Machine-learning estimates, not calculations

Q: What does ML-hybrid DFT (HSE06) give for an interstitial Ni atom next to a substitutional Sr impurity at the Hf site (Niᵢ–Sr_Hf) in m-hafnium oxide?
A: The binding energy (positive if they attract) (Sr_Hf(-2) + Ni_i(+2) → Sr_Hf–Ni_i(0)) is 1.39 eV.

Task: estimate the ML-hybrid DFT (HSE06) result for an interstitial K atom next to an interstitial H atom (Kᵢ–Hᵢ) in 4H-silicon carbide.
Answer: binding energy (positive if they attract) (between neutral defects) 2.83 eV

Q: What does surrogate hybrid DFT (HSE06) give for an interstitial O atom next to an interstitial K atom (Oᵢ–Kᵢ) in silicon?
A: The binding energy (positive if they attract) (Fermi level at the conduction band's bottom) is 0.38 eV.

Q: What does surrogate DFT (r2SCAN) give for v_Zr-mediated Al_Zr diffusion in monoclinic zirconia (net charge -5)?
A: The migration barrier is 2.31 eV.